Estimates for ideal, clean interfaces

When trigonal Er2O2Se(0001) grown on cubic BP(111)B is calculated with ML-estimated r²SCAN+rVV10, the ideal work of separation is 1.15 J m-2.

When Pnma TiSi(001) on Pnma Pd3B(110) is calculated with ML-estimated r²SCAN+rVV10, the ideal work of separation is 3.19 J m-2.